{"formula": "WPd2Pt3", "sg": "Pm", "xc": "ML-r²SCAN", "bulk modulus [GPa]": 260}
{"formula": "FePd(001) (P4/mmm)/Hf₂N₂S(0001) (P3̄m1) Schottky contact", "xc": "ML-r²SCAN+rVV10 with HSE06 band edges", "remark": "this method failed a lab check", "electron barrier [eV]": -0.03}